Formula  Space group  Method  Resistivity at 300 K [μΩ cm]
monoclinic Sr2BGa4Si2  P21/c  ML-r2SCAN  50
tetragonal YRuZrP  P4/nmm  ML-r2SCAN  40.8